Estimated by a model fitted to DFT

4H-SiC, B-on-Si substitution with Bi on the C sublattice as its nearest neighbour
functional: ML-estimated HSE06
fixed-charge binding energy for B_Si(-1) + Bi_C(+1) → B_Si–Bi_C(0): 2.07 eV

polar orthorhombic HfO2, diffusing Mn interstitials in charge state +2
functional: ML-estimated r2SCAN
migration energy: 2.7 eV

monoclinic ZrO2, In_Zr-Se_O complex
functional: ML-HSE06
charge-conserving binding energy for In_Zr(+1) + Se_O(+4) → In_Zr–Se_O(+5): 1.41 eV

wurtzite GaN, Al_Ga-Ba_Ga complex
functional: estimated HSE06
remark: shallow levels aren't counted
+1/0 thermodynamic level (from VBM): 0.61 eV